Surrogate-model predictions

Q: What does ML-r²SCAN+rVV10 give for Pt(111) on W2C(101) (ζ-Fe2N structure) (remark: this method has passed no lab check, and failed one on pairs that react)?
A: The work of separation is 4.5 J m-2.

Task: estimate the ML-r²SCAN+rVV10 result for a cubic TiIr3(110)/tetragonal NbPd3(001) junction.
Answer: work of separation 5.9 J m-2

Task: estimate the ML-r²SCAN+rVV10 result for P-6m2 WC(10-10) on Pbcn MgTe2O5(010) (remark: this method failed a lab check: work of separation).
Answer: work of separation 0.8 J m-2

Task: estimate the ML-r²SCAN+rVV10 result for Pm-3m Sr3SnO(100) on P-3m1 Sb2Te(0001).
Answer: work of separation 1.2 J m-2

Task: estimate the ML-r²SCAN+rVV10 result for Pnma TiSi(001) on P42/mnm CoGa3(100).
Answer: work of separation 2.5 J m-2

Task: estimate the ML-r²SCAN+rVV10 result for a β-Mo2N(101)/β-BeO2H2(001) junction (remark: this method failed a lab check: work of separation).
Answer: work of separation 1 J m-2

Q: What does ML-r²SCAN+rVV10 give for a L21 Co2FeAl(111)/trigonal La2O2Se(0001) junction (remark: this method failed a lab check: work of separation)?
A: The work of separation is 2.4 J m-2.

Q: What does ML-r²SCAN+rVV10 give for a fluorite CaF2(110)/cubic Rb2Se(110) junction?
A: The work of separation is 0.7 J m-2.

Task: estimate the ML-r²SCAN+rVV10 result for a cubic TmAu(100)/rhombohedral BaSnF6(01-12) junction (remark: this method failed a lab check: work of separation).
Answer: work of separation 3.2 J m-2

Task: estimate the ML-r²SCAN+rVV10 result for a cubic AlAs(111)A/tetragonal BaS3(101) junction.
Answer: work of separation 0.7 J m-2

Task: estimate the ML-r²SCAN+rVV10 result for a trigonal Ti6O(10-10)/cubic V3Sb(100) junction.
Answer: work of separation 4.5 J m-2

Task: estimate the ML-r²SCAN+rVV10 result for a tetragonal GeO2(110)/delafossite CuCrO2(01-12) junction.
Answer: work of separation 2 J m-2

Task: estimate the ML-r²SCAN+rVV10 result for a monoclinic Al2O3(100)/tetragonal AgLaOS(001) junction.
Answer: work of separation 0.7 J m-2

Q: What does ML-r²SCAN+rVV10 give for Pm-3m ThTe(110) on Pnma LaGaO3(100) (remark: this method failed a lab check: work of separation)?
A: The work of separation is 2 J m-2.

Task: estimate the ML-r²SCAN+rVV10 result for an orthorhombic Cu3Sn(001)/cubic HfW2(100) junction.
Answer: work of separation 3.6 J m-2

Q: What does ML-r²SCAN+rVV10 give for a tetragonal CuMnAs(100)/hexagonal InN(11-20) junction (remark: this method failed a lab check: work of separation)?
A: The work of separation is 1.8 J m-2.

Q: What does ML-r²SCAN+rVV10 give for a monoclinic Ni3Sn4(001)/cubic NbC(100) junction?
A: The work of separation is 1.8 J m-2.

Q: What does ML-r²SCAN+rVV10 give for a MoSi2-type TaNi2(001)/fcc Cu(111) junction?
A: The work of separation is 3.8 J m-2.

Q: What does ML-r²SCAN+rVV10 give for a hexagonal Ta2AlC(0001)/rhombohedral LaCuO3(01-12) junction?
A: The work of separation is 8.1 J m-2.

Q: What does ML-r²SCAN+rVV10 give for a cubic GaP(100)/cubic LiBr(100) junction?
A: The work of separation is 0.5 J m-2.

Q: What does ML-r²SCAN+rVV10 give for a rhombohedral KHoS2(0001)/orthorhombic YCuS2(001) junction?
A: The work of separation is 0.6 J m-2.

Task: estimate the ML-r²SCAN+rVV10 result for a tetragonal ZnSiAs2(110)/tetragonal MgSiAs2(110) junction.
Answer: work of separation 1 J m-2

Task: estimate the ML-r²SCAN+rVV10 result for an orthorhombic SrNbO3(010)/hexagonal PtSn(10-10) junction.
Answer: work of separation 1.5 J m-2

Task: estimate the ML-r²SCAN+rVV10 result for the interface between CoAl(110) and Y2Si2O7(111) (remark: this method failed a lab check: a work of adhesion's change between two substrates).
Answer: work of separation 1 J m-2